A fitted model's guesses for real and hypothetical materials (not first-principles results):

Calculations on a neutral oxygen vacancy in trigonal Ba₃KMo₆O₁₉ (P3̄m1) (O-rich conditions) with ML-DFT-r2SCAN yield a defect formation energy of 4.7 eV.